Machine-learning estimates, not calculations

estimated r2SCAN+rVV10 predicts that the orthorhombic PbBr2 (001)/rhombohedral Sr2NI (11-20) interface has a work of separation of 0.51 J/m².